Machine-learning estimates, not calculations

Compound	Method	Remark	Interfacial work of separation [J/m²]
L10 MnPt(110)/hexagonal Sm(0001) stack	ML-r²SCAN+rVV10	-	2.99
Fm-3m NaI(100) on R3m Ga3PO7(11-20)	ML-r²SCAN+rVV10	-	1.06
orthorhombic YGe(111)/CrB-type NiB(010) stack	ML-r²SCAN+rVV10	-	2.45
hexagonal YCu$_{5}$(10-10)/orthorhombic HfSi$_{2}$(010) stack	ML-r²SCAN+rVV10	-	3.35
trigonal TiS$_{2}$(0001)/cubic GeTe(100) stack	ML-r²SCAN+rVV10	-	0.41
Pbam Ti9Se2(010) on Cmcm ZrSi(001)	ML-r²SCAN+rVV10	-	2.32
orthorhombic ScGe$_{2}$(021)/fcc Au(111) stack	ML-r²SCAN+rVV10	-	2.14
L12 ThRh$_{3}$(100)/cubic Li$_{3}$Sb(100) stack	ML-r²SCAN+rVV10	this method failed a lab check: work of separation	2.67
tetragonal Sn(100)/cubic TiPtGe(110) stack	ML-r²SCAN+rVV10	this method failed a lab check: work of separation	2.03
NaTl-type LiGa(111)/orthorhombic NaAlF$_{4}$(010) stack	ML-r²SCAN+rVV10	this method failed a lab check: work of separation	0.49
rock-salt LiF(100)/trigonal Nd$_{2}$O$_{2}$Se(01-11) stack	ML-r²SCAN+rVV10	-	0.61
C15 LuIr$_{2}$(111)/orthorhombic MgB$_{4}$(101) stack	ML-r²SCAN+rVV10	this method failed a lab check: work of separation	3.1
Pnma NiGe(101) on P6/mmm YSi2(11-20)	ML-r²SCAN+rVV10	-	2.43
hexagonal WSe$_{2}$(0001)/rhombohedral BaTiO$_{3}$(11-20) stack	ML-r²SCAN+rVV10	-	0.34
Pm-3m YAg(100) on P63/mmc Zr(10-10)	ML-r²SCAN+rVV10	-	2.65
P4/mmm Sr2Nb5O9(001) on P-3m1 CaMg2N2(0001)	ML-r²SCAN+rVV10	this method failed a lab check: work of separation	1.65
tetragonal Mo$_{5}$Si$_{3}$(100)/hexagonal Tb(10-11) stack	ML-r²SCAN+rVV10	-	3.52
orthorhombic TiSi(110)/cubic MgTe$_{2}$(100) stack	ML-r²SCAN+rVV10	this method failed a lab check: work of separation	1.12
Chevrel-phase Mo$_{3}$Te$_{4}$(10-11)/MAX-phase Ti$_{2}$AlN(0001) stack	ML-r²SCAN+rVV10	-	2.49
Pm-3m Ni3Si(111) on P6/mmm YCu5(0001)	ML-r²SCAN+rVV10	-	3.83
fcc Cu(111)/cubic HfB$_{12}$(111) stack	ML-r²SCAN+rVV10	-	4.16
cubic YZn(110)/cubic YB$_{6}$(110) stack	ML-r²SCAN+rVV10	-	3
Fd-3m LaRu2(100) on Fm-3m RbH(100)	ML-r²SCAN+rVV10	this method failed a lab check: work of separation	0.96
tetragonal ScVO$_{4}$(100)/cubic GeTe(110) stack	ML-r²SCAN+rVV10	-	0.47